Surrogate-model predictions for real and hypothetical materials.

compound, symmetry, theory, remark, predicted slope of the minimum direct gap vs. ln(V/V_0) [eV]
AlGaBr4, "Pna21, #33", ML-r²SCAN+rVV10, -, 1.68
NdYSiPbO7, "P-1, #2", ML-DFT (r2SCAN), 4f levels left out, -3.82
FrI2F12H, "I4/mcm, #140", ML-DFT (r2SCAN), -, 0.69
GdGe2Sb3Se8, "P2, #3", ML-r²SCAN+rVV10, -, 2.18